Note: every value here is a machine-learned estimate of the named method's result; none was calculated or measured. Some random noise has been added.

Using ML-estimated HSE06, we find that the binding energy (positive if they attract) (between neutral defects) for a bromine–niobium defect pair (Br_O–Nb_i) in α-quartz GeO2 (No. 152) is -0.38 eV.
Within the ML-estimated HSE06 approximation, the binding energy (isolated defects minus complex) for neutral pair from neutral constituents for a complex of platinum substituting for silicon and a silicon vacancy defect (Pt_{Si}–Vac_{Si}) in ZrSiO4 (zirconium(IV) silicate) (I4_1/amd, tetragonal) takes the value 4.44 eV.
Checked the ML-estimated HSE06 pair binding energy for neutral pair from neutral constituents (energy released on pairing) for Si on O's site next to vanadium on Sn's site in rutile SnO2 (P42/mnm) and got about 1.2 eV.
The value we adopt for the ML-estimated HSE06 binding energy (positive if they attract) (between neutral defects) of Sr on Mg's site next to interstitial B in MgO (Fm-3m) is 1.0 eV.
We consider a scandium–yttrium defect pair (Sc_{Zn}–Y_{Zn}) in wurtzite ZnO (P6₃mc), for which the ML-estimated HSE06 Eb (neutral pair from neutral constituents, energy cost of separating the pair) is about 0.4 eV.
The ML-estimated HSE06 functional places the binding energy (positive if they attract) (between neutral defects) for Si on La's site next to interstitial Ta in hexagonal La2O3 (P-3m1) at 2.04 eV.
We consider a pair made of a substitutional cobalt impurity at the zinc site and a substitutional manganese impurity at the zinc site in zinc telluride (ZnTe) (F-43m), for which the ML-estimated HSE06 pairing energy (> 0 is attractive) for neutral pair from neutral constituents is 0.82 eV.
In this work, the binding energy (separated minus paired, all defects neutral) for the nearest-neighbour configuration of Si substituting for Mo and an adsorbed Al atom in single-layer MoTe2 at the ML-estimated HSE06 level is about 2.62 eV.
Q: What is the ML-estimated HSE06 pairing energy for neutral pair from neutral constituents (positive = bound) for F on O's site next to Se on O's site in cubic Y2O3 (Ia-3)? A: about 0.1 eV.
We report the ML-estimated HSE06 binding energy Eb (energy released on pairing) for neutral defects for Te_{As}-Mn_{i} in cubic BAs (F-43m, No. 216) as 0.24 eV.
For Au on N's site next to interstitial Nb in Si2N2O (Cmc21), ML-estimated HSE06 gives the complex binding energy (positive means attraction) for neutral pair from neutral constituents as about 2.1 eV.
Question: For a Co–S defect pair (Co(i)–S(i)) in CaF2 (#225), what is the association energy (energy released on pairing) for neutral pair from neutral constituents in ML-estimated HSE06? Answer: 5.7 eV.
We consider Te_{Se}-Cl_{Se} in 2H-WSe2, for which the ML-estimated HSE06 binding energy Eb for neutral defects (energy released on pairing) is about 0.41 eV.
For cadmium incorporated on the gallium sublattice complexed with selenium incorporated on the arsenic sublattice in cubic GaAs, the ML-estimated HSE06 binding energy of the complex (neutral defects, energy released on pairing) is about 2.3 eV.
